README: all listed values are machine-learned estimates of what the stated method would give and should not be cited as calculations or measurements. Some random noise has been added.

Turning to Ga(010) bonded to Y2O3(110) (bixbyite structure) with 8.8e14 atoms/cm² of C in between (remark: not checked against measurements), the ML-predicted r2SCAN relaxed adhesion energy (work per area to split the interface, minimized over which surface keeps the impurity) amounts to 0.8 J/m2.
Turning to the Ru(0001)/B-ended ScB2(11-21) (aluminium diboride structure) junction incorporating 8.8e14 atoms/cm² of O (remark: not checked against measurements), the ML-predicted r2SCAN work of separation (relaxed separated slabs minus the joined interface, per unit area, with the impurity on its preferred side) amounts to 0.8 J/m².
The relaxed adhesion energy (work per area to split the interface, minimized over which surface keeps the impurity) obtained with ML-predicted r2SCAN for Au(001) bonded to rutile-type ZnF2(110) with B at a coverage of 0.92 ML in between (remark: not checked against measurements) is 0.4 J/m2.
The ML-predicted r2SCAN functional places the separation energy per unit area (after relaxation, impurity kept on the side that minimizes the energy) for Rh(111) bonded to La2SiO5(100) (X1 oxyorthosilicate structure) with a sheet density of 5.7e14 N atoms per cm² in between (remark: not checked against measurements) at about 0.4 J/m².
The impurity-modified work of separation obtained with ML-predicted r2SCAN+rVV10 for Ni(001) on ZrO2(101) (tetragonal zirconia structure) with B impurities at 5.5e14 cm⁻² where the two meet (remark: this method failed a lab check: a work of adhesion's change between two substrates) is 1.5 J/m².
[ML-predicted r2SCAN+rVV10] The relaxed separation work for the Sn(100)/Mo-ended Mo2B(001) (CuAl2 structure) interface after the addition of 1/3 ML of N (remark: this method has passed no lab check, and failed one on pairs that react) is 2.22 J/m2.
For an interface holding 8.0 Cl atoms per square nanometre between Cr(110) and NaF(001) (rock salt structure) (remark: this method failed a lab check: a work of adhesion's change between two substrates), the relaxed adhesion energy (work per area to split the interface, minimized over which surface keeps the impurity) at the ML-predicted r2SCAN+rVV10 level of theory is 0.4 J/m2.
For the Re(0001)/monoclinic tungsten trioxide-type WO3(010) junction incorporating C at an areal density of 11.7 nm^-2 (remark: not checked against measurements), the ML-predicted r2SCAN work of separation (relaxed separated slabs minus the joined interface, per unit area, with the impurity on its preferred side) is 0.35 J/m2.
In this work, the impurity-modified work of separation for Al3Sc(111) bonded to PtCoO2(01-12) (delafossite structure) with N impurities at 9.1e14 cm⁻² in between (remark: not checked against measurements) at the ML-predicted r2SCAN level is about 2.43 J/m2.
With exchange and correlation described by ML-predicted r2SCAN+rVV10, the relaxed separation work (lower of the values for leaving the impurity on the film or on the substrate) for the Sn(100)/C-ended WC(0001) (tungsten carbide structure) interface with 9.1 atoms/nm² of O (remark: this method has passed no lab check, and failed one on pairs that react) is 1.5 J/m².
For the Sn(100)/HfO2(001) (baddeleyite structure) junction incorporating an amount of C equivalent to 0.42 ML (remark: not checked against measurements), the ML-predicted r2SCAN work of adhesion (energy per area to part the interface into relaxed surfaces, leaving the impurity where the energy is lower) is 0.28 J/m².
The work of adhesion (energy per area to part the interface into relaxed surfaces, leaving the impurity where the energy is lower) that ML-predicted r2SCAN assigns to Pd(111)/WC-ended W2C(110) (ζ-Fe2N structure) with B at 1/4 monolayer coverage between film and substrate (remark: not checked against measurements) is 3.2 J/m².
For a film of AgMg(110) on rhombohedral MoB2-type MoB2(10-14) with S at an areal density of 12.8 nm^-2 at the interface (remark: not checked against measurements), ML-predicted r2SCAN gives the relaxed work of separation (cost per unit area of detaching the film, with the impurity on the more favourable face) as 1.3 J/m2.
Note that the ML-predicted r2SCAN work of separation after relaxation for a film of NiAl(110) on Ta-ended Ta2B(001) (CuAl2 structure) with 3.0e14 atoms/cm² of Mn at the interface (remark: not checked against measurements) is 3.3 J/m2.
ML-predicted r2SCAN+rVV10 | the interface between Ba(110) and Y-ended aluminium diboride-type YB2(11-21) containing an amount of H equivalent to 0.93 ML (remark: this method has passed no lab check, and failed one on pairs that react) | interfacial work of separation (both surfaces relaxed, impurity retained by the one that binds it more strongly) | about 1.34 J/m²
At the ML-predicted r2SCAN+rVV10 level, the impurity-modified work of separation for Au(111) on Co-ended FeSi-type CoSi(111) with O at an areal density of 3.0 nm^-2 between them (remark: this method has passed no lab check, and failed one on pairs that react) is 2.0 J/m2.
